Values estimated by a neural network (not simulated directly):

At the ML-r²SCAN level, amorphous silicon gallium tin aluminum oxide (Si0.33Ga0.28Sn0.27Al0.12O1.8) (remark: a learned potential made the glass) shows a static dielectric constant of 8.7.

According to ML-RPBE, the (010) TlAuSe surface in Cmcm has an adsorption energy of COOH by RPBE of 0.71 eV.

According to an ML model of a dielectric-dependent hybrid with spin–orbit coupling, β-Al1.25Ga0.75O3/β-Al1.5In0.25Ga0.25O3 on β-Al0.75Ga1.25O3(010) (remark: this method failed a lab check) has a hole barrier from the first layer into the second of 0.13 eV.

At the ML-r²SCAN level, Nb4VSi3 in I4/mcm shows an estimated band gap of 0.00 eV.

At the ML-r²SCAN level, amorphous Al2O3 with a Re3Pd metal gate (remark: a learned potential made the glass; this method failed a lab check) shows an effective work function of 4.47 eV.

According to ML-r²SCAN, Na2B2S7 in P2/m (at 300 K) has an isotopically pure lattice thermal conductivity of 0.99 W/(m K).

At the ML-HSE level, K2Tb2Te3S in P-3 (remark: 4f levels left out) shows an estimated band gap of 1.94 eV.

At the ML-r²SCAN level, V4GePN2 in P-6m2 shows a shear modulus of 99 GPa.